| crystal | space group | theory | absorption of a small sphere in water (400 to 700 nm) [μm²/μm³] |
|---|---|---|---|
| Au4CoGa | Cmc21, no. 36 | ML-r2SCAN | 16 |
| SrLiHf2Ga6Ni12 | P42/n | ML-r2SCAN | 19 |
| VNiMn | I4mm, no. 107 | ML-r2SCAN | 10 |
| Al2Ru12Ga7 | P-6, no. 174 | ML-r2SCAN | 13 |